Approximate values: calculated results with some random noise added.

Evaluating the hole barrier from the lower sheet into the upper for the 2D heterostructure HfSSe/ZrS2 (remark: this method failed a lab check: barrier for holes) with approximate r²SCAN+rVV10 with HSE06 band edges gives -1.48 eV.
With approximate r²SCAN+rVV10 with HSE06 band edges, the hole barrier from the lower sheet into the upper for the 2D heterostructure PtTeSe/WTeS (remark: this method failed a lab check: barrier for holes) is -0.53 eV.
[approximate r²SCAN+rVV10 with HSE06 band edges] The hole barrier from the lower sheet into the upper for In2Se3-oct on TeO2 (remark: this method failed a lab check: barrier for holes) is -0.23 eV.
In the case of the 2D heterostructure Ca(OH)2/PtTeS (remark: unreliable, as it has next to no gap; this method failed a lab check: barrier for holes), the hole barrier from the lower sheet into the upper from approximate r²SCAN+rVV10 with HSE06 band edges is about 0.10 eV.
The approximate r²SCAN+rVV10 with HSE06 band edges prediction for the hole barrier from the lower sheet into the upper of SnS on PtTeS (remark: unreliable, as it has next to no gap; this method failed a lab check: barrier for holes) is -0.96 eV.
Question: For the 2D heterostructure BiClTe/MgPSe3 (remark: this method failed a lab check: barrier for holes), what is the hole barrier from the lower sheet into the upper in approximate r²SCAN+rVV10 with HSE06 band edges? Answer: -0.9 eV.
